ML estimates for possibly hypothetical materials.

[ML-r²SCAN] RuAuO2 (space group C2/m): DOS at EF with SOC = 0.15 per eV per atom
[ML-r²SCAN] La2IrGa10 (space group I4/mmm): DOS at EF with SOC = 0.28 per eV per atom